Estimates for ideal, clean interfaces

[ML-predicted r²SCAN+rVV10] film of orthorhombic CrB(111) on rhombohedral YOF(0001) (remark: this method failed a lab check: work of separation): work per unit area to separate the interface into two free surfaces = 0.5 J/m^2
[ML-predicted r²SCAN+rVV10] film of CaF2-type NiSi2(111) on bct In(101): work per unit area to separate the interface into two free surfaces = 1.3 J/m^2
[ML-predicted r²SCAN+rVV10] film of tetragonal Ti3Ge(101) on tetragonal Nb5Te4(100): work per unit area to separate the interface into two free surfaces = 2.1 J/m^2
[ML-predicted r²SCAN+rVV10] film of cubic LiCl(100) on scheelite HfGeO4(001): work per unit area to separate the interface into two free surfaces = 0.9 J/m^2
[ML-predicted r²SCAN+rVV10] film of tetragonal Mo5Si3(110) on cubic Li2AgSb(110) (remark: this method failed a lab check: work of separation): work per unit area to separate the interface into two free surfaces = 1.9 J/m^2
[ML-predicted r²SCAN+rVV10] film of cubic TiN(100) on rhombohedral TlBiS2(0001) (remark: this method failed a lab check: work of separation): work per unit area to separate the interface into two free surfaces = 0.3 J/m^2
[ML-predicted r²SCAN+rVV10] film of hexagonal Hf5Al3N(10-10) on chalcopyrite CaGeN2(001) (remark: this method failed a lab check: work of separation): work per unit area to separate the interface into two free surfaces = 2.6 J/m^2
[ML-predicted r²SCAN+rVV10] P63/mmc Ru2B3(10-10) on P63/mmc TaS2(0001): work per unit area to separate the interface into two free surfaces = 1.9 J/m^2
[ML-predicted r²SCAN+rVV10] film of orthorhombic Pt2Ge3(201) on body-centered cubic Mo(100): work per unit area to separate the interface into two free surfaces = 4 J/m^2
[ML-predicted r²SCAN+rVV10] Sr-terminated SrSnO3(010)/Ag(001) interface (remark: this method failed a lab check: a work of adhesion's change between two substrates): reversible work per unit area to separate the interface into two free surfaces = 0.8 J/m^2
[ML-predicted r²SCAN+rVV10] film of 3C-Ag(110) on tetragonal InBi(102): work per unit area to separate the interface into two free surfaces = 1.3 J/m^2
[ML-predicted r²SCAN+rVV10] P-3m1 HfTe2(0001) on Fm-3m Ac(111): work per unit area to separate the interface into two free surfaces = 1.6 J/m^2
[ML-predicted r²SCAN+rVV10] Fm-3m HfC(100) on Fd-3m TiW(110) [bcc (110)]: work per unit area to separate the interface into two free surfaces = 3.7 J/m^2
[ML-predicted r²SCAN+rVV10] Nb-terminated NbB2(0001)/Na(110) interface (remark: this method has passed no lab check, and failed one on pairs that react): reversible work per unit area to separate the interface into two free surfaces = 1.3 J/m^2
[ML-predicted r²SCAN+rVV10] film of cubic LaPb3(100) on cubic ScAl3(111): work per unit area to separate the interface into two free surfaces = 1.7 J/m^2
[ML-predicted r²SCAN+rVV10] Pm-3m MgAu(100) on Pnma Ca2Ge(001) (remark: this method failed a lab check: work of separation): work per unit area to separate the interface into two free surfaces = 1.7 J/m^2